Estimates for ideal, clean interfaces

At the ML-estimated r²SCAN+rVV10 level, a hexagonal WC(10-10)/hexagonal Co(10-11) stack shows a work of separation of 4.98 J/m².
According to ML-estimated r²SCAN+rVV10, V(110) on MgB-ended MgB2(10−14) (aluminium diboride structure) (remark: this method has passed no lab check, and failed one on pairs that react) has a work of separation of 3.82 J/m².
According to ML-estimated r²SCAN+rVV10, Fm-3m Al(111) on P-3m1 SnSe2(0001) (remark: this method failed a lab check: work of separation) has a work of separation of 1.37 J/m².
According to ML-estimated r²SCAN+rVV10, an AuCu3-type TmIn3(100)/tetragonal Ta3B2(100) stack has a work of separation of 3.41 J/m².
At the ML-estimated r²SCAN+rVV10 level, a bcc Na(110)/FeB-type ZrGe(010) stack shows a work of separation of 0.94 J/m².
According to ML-estimated r²SCAN+rVV10, Pnma Pd3B(110) on C2/c CaGa4O7(20-1) (remark: this method failed a lab check: work of separation) has a work of separation of 1.29 J/m².
According to ML-estimated r²SCAN+rVV10, a hexagonal Hf(0001)/tetragonal SrCu2O2(100) stack (remark: this method failed a lab check: work of separation) has a work of separation of 2.51 J/m².
At the ML-estimated r²SCAN+rVV10 level, an antiperovskite Na3OCl(100)/tetragonal MgF2(110) stack shows a work of separation of 0.77 J/m².